Surrogate-model predictions

cubic TmAu(100)/TiO₂(112) [I4₁/amd] by ML-estimated r²SCAN+rVV10 (remark: this method failed a lab check: work of separation) -> interfacial work of separation 2.45 J/m²